Estimates, from a fitted model

yeah ZnRbCl3 has an ML-estimated atomic volume of 26.8 Å³
yeah MgYSi has an ML-estimated atomic volume of 23.2 Å³
yeah K2MnP2Se2H2O8 has an ML-estimated atomic volume of 14.61 Å³
yeah KSb4Te6 has an ML-estimated atomic volume of 33.2 Å³
yeah Na2Ge3H8C8O16 has an ML-estimated atomic volume of 11.30 Å³
yeah P-1 FeBi2Se2BrCl4 has an ML-estimated atomic volume of 26.9 Å³
yeah Fe4Se3S has an ML-estimated atomic volume of 17.72 Å³
yeah Cu0.05Mn0.95F2 has an ML-estimated atomic volume of 12.71 Å³
yeah Si2Ge2C2O11 has an ML-estimated atomic volume of 14.97 Å³
yeah CaPH2CS5 has an ML-estimated atomic volume of 18.54 Å³